orthorhombic B$_2$BeSi$_{15}$Sm$_6$Ti$_9$ (space group #65) by ML-r²SCAN => G 90 GPa
tetragonal Al$_4$CaO$_{12}$Pb$_2$Te (space group #119) by ML-r²SCAN => G 92 GPa
Sr5Ca5H10I4Br6O10 (space group R3c) by ML-r²SCAN => G 13.6 GPa
monoclinic Ge$_3$O$_8$Ti (space group #14) by ML-r²SCAN => G 140 GPa